# Neural-network predictions for possibly hypothetical materials (not first-principles results)

Within ML-r²SCAN+rVV10 with HSE06 band edges, Fm-3m CaS(100) on Cmcm Sr3Sn2O7(100) is found to have a valence offset (film less substrate) of 1.68 eV. BaF₂(110) covered by BaO(100), fit 2 was studied in ML-r²SCAN+rVV10 with HSE06 band edges, where its valence offset (film less substrate) equals 4.38 eV.